LiSrB$_2$ (space group P4/mmm), one lithium and one strontium atom with their lattice sites swapped, charge: 0 / ML-DFT (r2SCAN) / swap energy ΔE$_{swap}$ for two nearby atoms 1.9 eV
Sr$_8$Pd$_2$N (space group P-62m), one palladium and one strontium atom with their lattice sites swapped, charge: 0 / ML-DFT (r2SCAN) / swap energy ΔE$_{swap}$ for two nearby atoms 2.6 eV
Ba$_2$SrMoO$_6$ (space group Fm-3m), one strontium and one molybdenum atom with their lattice sites swapped, charge: 0 / ML-DFT (r2SCAN) / swap energy ΔE$_{swap}$ for two nearby atoms 4.6 eV
ZrCd (space group Pm-3m), one cadmium and one zirconium atom with their lattice sites swapped, charge: 0 / ML-DFT (r2SCAN) / swap energy ΔE$_{swap}$ for two nearby atoms 1.5 eV
LaCe$_3$Al$_4$Ge$_8$ (space group P-3m1), one aluminum and one germanium atom with their lattice sites swapped, charge: 0 / ML-DFT (r2SCAN) / swap energy ΔE$_{swap}$ for two nearby atoms 0.9 eV
Cu$_3$S$_2$ (space group Cm), one copper and one sulfur atom with their lattice sites swapped, charge: 0 / ML-r2SCAN+rVV10 / swap energy ΔE$_{swap}$ for two nearby atoms 2.2 eV
La$_2$Ge (space group P-62m), one germanium and one lanthanum atom with their lattice sites swapped, charge: 0 / ML-DFT (r2SCAN) / swap energy ΔE$_{swap}$ for two nearby atoms 3.1 eV
Hf$_2$MgInNi$_8$ (space group F-43m), one indium and one hafnium atom with their lattice sites swapped, charge: 0 / ML-DFT (r2SCAN) / swap energy ΔE$_{swap}$ for two nearby atoms 0.8 eV
K2NiF4-type Sr$_2$CoO$_4$, one cobalt and one strontium atom with their lattice sites swapped, charge: 0 / ML-r2SCAN+U / swap energy ΔE$_{swap}$ for two nearby atoms 5.5 eV
HfMnSi (space group Pnma), one hafnium and one silicon atom with their lattice sites swapped, charge: 0 / ML-DFT (r2SCAN) / swap energy ΔE$_{swap}$ for two nearby atoms 4.2 eV
La2Ni3Te5 (space group Ibam), Ni and Te on each other's sites, charge: 0 / ML-DFT (r2SCAN) / swap energy ΔE$_{swap}$ for two nearby atoms 3.0 eV
Ge$_2$SeO (space group P2$_1$/m), one oxygen and one selenium atom with their lattice sites swapped, charge: 0 / ML-r2SCAN+rVV10 / swap energy ΔE$_{swap}$ for two nearby atoms 1.3 eV
MoCo3 (space group P63/mmc), Co and Mo on each other's sites, charge: 0 / ML-DFT (r2SCAN) / swap energy ΔE$_{swap}$ for two nearby atoms 1.5 eV
GeTe2 (space group P63/mmc), Te and Ge on each other's sites, charge: 0 / ML-r2SCAN+rVV10 / swap energy ΔE$_{swap}$ for two nearby atoms 1.0 eV
Ag2GaPb (space group Fm-3m), Ga and Pb on each other's sites, charge: 0 / ML-DFT (r2SCAN) / swap energy ΔE$_{swap}$ for two nearby atoms 0.1 eV
La2Nd2H (space group P4/mmm), La and Nd on each other's sites, charge: 0 / ML-r2SCAN+rVV10 / swap energy ΔE$_{swap}$ for two nearby atoms -0.1 eV
MgZrGe (space group Pnma), one zirconium and one magnesium atom with their lattice sites swapped, charge: 0 / ML-DFT (r2SCAN) / swap energy ΔE$_{swap}$ for two nearby atoms 1.3 eV
NbGe$_5$ (space group P2$_1$/c), one niobium and one germanium atom with their lattice sites swapped, charge: 0 / ML-DFT (r2SCAN) / swap energy ΔE$_{swap}$ for two nearby atoms 3.1 eV
HfPtAu$_2$ (space group Im-3), one hafnium and one platinum atom with their lattice sites swapped, charge: 0 / ML-DFT (r2SCAN) / swap energy ΔE$_{swap}$ for two nearby atoms 2.5 eV
BaNi$_2$Si$_2$ (space group Cmcm), one nickel and one silicon atom with their lattice sites swapped, charge: 0 / ML-DFT (r2SCAN) / swap energy ΔE$_{swap}$ for two nearby atoms 2.4 eV
Au$_3$Sn$_4$ (space group R-3m), one gold and one tin atom with their lattice sites swapped, charge: 0 / ML-DFT (r2SCAN) / swap energy ΔE$_{swap}$ for two nearby atoms 0.8 eV
Ti$_4$Mn$_3$VPt$_2$ (space group R-3m), one titanium and one manganese atom with their lattice sites swapped, charge: 0 / ML-DFT (r2SCAN) / swap energy ΔE$_{swap}$ for two nearby atoms 0.1 eV
Co$_2$C (space group I4/mcm), one carbon and one cobalt atom with their lattice sites swapped, charge: 0 / ML-DFT (r2SCAN) / swap energy ΔE$_{swap}$ for two nearby atoms 4.8 eV
CaSb$_3$O$_6$ (space group P1), one antimony and one calcium atom with their lattice sites swapped, charge: 0 / ML-DFT (r2SCAN) / swap energy ΔE$_{swap}$ for two nearby atoms 0.9 eV